Estimated by a model fitted to DFT

estimated HSE06 predicts that B migration by the interstitial mechanism in GeO2 (space group P42/mnm) (rutile, charge +3) has a migration barrier of 1 eV.
estimated r2SCAN predicts that diffusion of the Nb_Mg-V_Mg complex in MgO (space group Fm-3m) (rock-salt, q=-2) has a migration barrier of 2.68 eV.
ML-r2SCAN gives Nᵢ migration in Al₂O₃ (space group R-3c) (corundum, q=-1) a migration barrier of 1.77 eV.
estimated r2SCAN gives Pdᵢ migration in C (space group Fd-3m) (diamond-cubic, q=+2) a migration barrier of 3.22 eV.
ML-r2SCAN gives Taᵢ migration in AlN (space group P6₃mc) (wurtzite, q=+1) a migration barrier of 1.89 eV.
estimated HSE06 gives Tiᵢ migration in SiC (space group P6₃mc) (4H, q=+4) a migration barrier of 2.6 eV.
surrogate HSE06 predicts that Feᵢ migration in SnO₂ (space group P4₂/mnm) (rutile, q=+3) has a migration barrier of 0.53 eV.
surrogate r2SCAN gives Seᵢ migration in In₂O₃ (space group Ia-3) (bixbyite, q=+2) a migration barrier of 1.23 eV.